ML estimates for real and hypothetical materials (not simulated directly).

Formula & Symmetry & Case & Theory & Remark & Result \\
\hline
Be4GeSiSe4 & R3m & W on Si's site, in the growth that favours it most & ML-r²SCAN with HSE06 band edges & further charges may be stable & defect formation energy at mid-gap 3.41 eV \\
cubic ordered ZnTe0.75Se0.25 & P-43m & fluorine replacing tellurium & an ML model of the study of a defect (r²SCAN+rVV10, against HSE06's band edges, with one trapped carrier's self-interaction removed) & further charges may be stable & E_form (mid-gap Fermi level, growth conditions favoring the defect) 1.65 eV \\
triclinic B4Sn3O12 & P-1 & germanium replacing boron & an ML model of the study of a defect (r²SCAN, against HSE06's band edges) & further charges may be stable & E_form (mid-gap Fermi level, growth conditions favoring the defect) 0.84 eV \\
MgHg2Te3 & Cc & interstitial Li & an ML model of the study of a defect (r²SCAN+rVV10, against HSE06's band edges) & further charges may be stable & E_form (mid-gap Fermi level, growth conditions favoring the defect) 0.17 eV \\